Surrogate-model predictions

* monoclinic HfO₂ in No. 14, Li–As complex (Liᵢ–As(Hf)): estimated HSE06 hybrid DFT binding energy (positive if they attract) (As_Hf(-3) + Li_i(+1) → As_Hf–Li_i(-2)) 1.62 eV
* 3C-SiC in No. 216, Ge–Ga complex (Ge(Si)–Ga(C)): ML-estimated HSE06 hybrid DFT binding energy (positive if they attract) (Fermi level at the valence band's top) 0.11 eV